ML estimates for known or invented materials

compound & symmetry & system & method & remark & result \\
\hline
Ni3Al4 & Ia-3d & Al_Ni–Ni_Al double antisite, charge: 0 & ML-DFT-r2SCAN & - & close anti-site pair energy 2.31 eV \\
amorphous Mn62Lu33Hf5 oxide & - & - & ML-r2SCAN+rVV10 & a learned potential made the glass & tensile modulus 67 GPa \\